Estimates, from a fitted model

# ML-estimated hardness [HV]; ML-estimated thermal conductivity [W/(m K)]; ML-estimated enthalpy of formation [eV/atom]
SiAu5 | 250 36.9 0.00
Ta3Be | 900 22.4 -0.06
Pt1.599Ir0.012Fe1.4Ni0.962Cu0.027 | 250 59 -0.21
Hf2GeSe | 460 10.4 -1.07
LaPdMg | 350 11.9 -0.65
HgRh | 170 63 0.00
V5S6 | 533 4.06 -1.18
BaNi3Zr4O12 | 1100 3.21 -2.94
Y0.98Yb0.02C0.99 | 900 7.9 -0.55
Hf(WS4)2 (P213, No. 198) | 260 2.34 -0.79
Au0.44Li0.66Pt0.83Pd0.14Bi0.97S2.96 (P212121, No. 19) | 160 1.09 -0.53
TaC3S2 | 674 20.5 -0.26
Pb0.73Fe0.07Nb1.93Ti0.27Ta0.01O6 | 544 1.34 -2.62
I4/mmm NdCr2Si2 | 659 10.4 -0.52